Estimates for ideal, clean interfaces

P4/mmm PdHg(101) on Fm-3m VN(100) | ML-r2SCAN+rVV10 | work of interfacial separation 1.45 J m-2
tetragonal Zr₃Ge (100)/tetragonal Sr₄As₂O (001) interface | ML-r2SCAN+rVV10 (remark: this method failed a lab check: work of separation) | work of interfacial separation 1.4 J m-2
tetragonal Sr₃SiO₅ (101)/hexagonal CuI (101̄0) interface | ML-r2SCAN+rVV10 | work of interfacial separation 0.75 J m-2
cubic HoAs (100)/orthorhombic Pd₂B (010) interface | ML-r2SCAN+rVV10 | work of interfacial separation 1.77 J m-2
cubic TbMg (100)/cubic K (100) interface | ML-r2SCAN+rVV10 | work of interfacial separation 0.73 J m-2
cubic AlSb (110)/tetragonal Si₃Ge (112) [diamond structure (110)] interface | ML-r2SCAN+rVV10 | work of interfacial separation 1.54 J m-2
hexagonal Cr₂AlC (0001)/cubic Fe (110) interface | ML-r2SCAN+rVV10 | work of interfacial separation 5.73 J m-2
cubic LaBi (100)/tetragonal InGaP₂ (112) [zincblende (110)] interface | ML-r2SCAN+rVV10 (remark: this method failed a lab check: work of separation) | work of interfacial separation 0.81 J m-2
AgMg (110)/HfSiO₄ (101) interface | ML-r2SCAN+rVV10 (remark: this method failed a lab check: a work of adhesion's change between two substrates) | work of separation (WoS) 1.42 J m-2
orthorhombic Zr₃AlN (001)/tetragonal FePt (001) interface | ML-r2SCAN+rVV10 | work of interfacial separation 4.29 J m-2
hexagonal TaSi₂ (101̄1)/cubic LaTe (100) interface | ML-r2SCAN+rVV10 | work of interfacial separation 1.71 J m-2
cubic CeO₂ (111)/trigonal AgScSe₂ (101̄0) interface | ML-r2SCAN+rVV10 | work of interfacial separation 1.19 J m-2
monoclinic MgGeO₃ (111̄)/tetragonal CsN₃ (100) interface | ML-r2SCAN+rVV10 | work of interfacial separation 0.77 J m-2
tetragonal MnPd (110)/hexagonal Re (0001) interface | ML-r2SCAN+rVV10 | work of interfacial separation 3.93 J m-2
tetragonal MgF₂ (100)/cubic AlAs (110) interface | ML-r2SCAN+rVV10 | work of interfacial separation 0.6 J m-2
P63/mmc PtSn(10-11) on P-3m1 CaCd2As2(10-11) | ML-r2SCAN+rVV10 (remark: this method failed a lab check: work of separation) | work of interfacial separation 1.47 J m-2
W (110) (Im3̄m)/orthorhombic NdScO₃ (100) interface | ML-r2SCAN+rVV10 (remark: this method failed a lab check: work of separation) | work of interfacial separation 2.28 J m-2
cubic HoTe (100)/cubic AgBr (100) interface | ML-r2SCAN+rVV10 (remark: this method failed a lab check: work of separation) | work of interfacial separation 0.8 J m-2
hexagonal NbSi₂ (101̄1)/cubic TbMg (111) interface | ML-r2SCAN+rVV10 | work of interfacial separation 2.9 J m-2
cubic CoGa (110)/cubic SrCl₂ (111) interface | ML-r2SCAN+rVV10 (remark: this method failed a lab check: work of separation) | work of interfacial separation 0.31 J m-2
hexagonal Sr (101̄0)/hexagonal TaGe₂ (101̄1) interface | ML-r2SCAN+rVV10 | work of interfacial separation 2.18 J m-2
cubic ThTe (110)/cubic Ge (110) interface | ML-r2SCAN+rVV10 (remark: this method failed a lab check: work of separation) | work of interfacial separation 2.04 J m-2
Tl (0001)/IrO₂ (110) interface | ML-r2SCAN+rVV10 (remark: this method has passed no lab check, and failed one on pairs that react) | work of separation (WoS) 1.71 J m-2
P63/mmc Tc(0001) on P6/mmm YCo5(0001) | ML-r2SCAN+rVV10 | work of interfacial separation 4.51 J m-2